Neural-network predictions for possibly hypothetical materials (not calculations):

With ML-HSE06, we obtain for Ca$_4$CoNb$_5$Bi$_5$TaO$_{28}$ in No. 1 a predicted E$_g$^dir of 3.23 eV.

With ML-GW (G₀W₀@r2SCAN), we obtain for CdBeS2 in I-42d a predicted E$_g$^dir of 4.02 eV.